Y$_2$Ga$_4$Te$_3$F$_{12}$ (space group C2/m)
functional: ML-HSE06
estimated band gap: 2.29 eV